Properties predicted by machine learning (not first-principles results):

| formula | space group | theory | remark | predicted bandgap energy [eV] |
|---|---|---|---|---|
| TiCu3O4 | C2/m | ML-HSE06 | - | 2.19 |
| TaMgNa3O5 | P-1 | ML-HSE06 | - | 5.88 |
| Sr2KI5 | I4/mcm | ML-HSE06 | - | 4.37 |
| ZnSiHgTe4 | P21/m | ML-HSE06 | - | 1.37 |
| Ca15Zn4GeO20 | P1 | ML-HSE06 | - | 3.44 |
| Sc4Au3AgO8 | P63/mmc | ML-HSE06 | - | 3.09 |
| V2Ti2O7 | C2 | ML-HSE06 | - | 2.50 |
| GaInAlP3 | Cc | ML-HSEsol | - | 2.30 |
| CuOHBr | P21/c | ML-HSE06+D3 | - | 2.71 |
| Zr4Hf2SiBr12 | P-1 | ML-HSE06 | - | 0.82 |
| ZnCdSe2 | P3m1 | ML-HSE06 | - | 1.77 |
| HfPrO3F | Fd-3m | ML-HSE06 | 4f levels left out | 5.79 |